Surrogate-model predictions for known or invented materials (not first-principles results):

1. B2Ba2ClO6Tl in P21/m, #11, for T = 300 K: ML-DFT-r2SCAN isotopically pure lattice thermal conductivity 1.13 W/(m K)
2. Hg2O in Pn-3m: ML-DFT-r2SCAN mean lattice thermal conductivity with one isotope of each element at 300 K by the Boltzmann equation in r2SCAN 1.39 W/(m K)